Task: estimate the ML-r2SCAN with HSE06 band edges result for Si on V's site in Sr2V2O7 (space group C2/m) (remark: further charges may be stable).
Answer: transition level above valence band (0/-1) 1.7 eV

Q: What does ML-r2SCAN+rVV10 with HSE06 band edges give for an As self-interstitial (As_i) in La3AsTe3 (space group R3c, No. 161) (remark: further charges may be stable)?
A: The transition level above valence band (0/-1) is 0.6 eV.

Task: estimate the ML-DFT-HSE06 result for a N dopant on an O site (NO) in lithium orthoniobate (Li3NbO4) (space group Cm, No. 8) (remark: further charges may be stable).
Answer: transition level above valence band (0/-1) 2.2 eV

Q: What does ML-DFT-HSE06 give for a Na vacancy (VNa) in Na2HfTe3 (space group C2/c, No. 15) (remark: further charges may be stable)?
A: The transition level above valence band (0/-1) is 0.0 eV.

Q: What does ML-r2SCAN with HSE06 band edges give for a Rb dopant on a Hg site (RbHg) in Hg3(BO3)As (space group P63/mmc, No. 194) (remark: further charges may be stable)?
A: The transition level above valence band (0/-1) is 0.5 eV.

Task: estimate the ML-DFT-HSE06 result for N on O's site in Ba2CaTeO6 (space group Fm-3m) (remark: further charges may be stable).
Answer: transition level above valence band (0/-1) 2.3 eV

Task: estimate the ML-DFT-HSE06 result for a N dopant on an O site (NO) in Ge(SeO3)2 (space group Pa-3, No. 205) (remark: further charges may be stable).
Answer: transition level above valence band (0/-1) 2.6 eV

Task: estimate the ML-DFT-HSE06 result for Zn on Ga's site in Y3GaS6 (space group Cmc21) (remark: further charges may be stable).
Answer: transition level above valence band (0/-1) 0.4 eV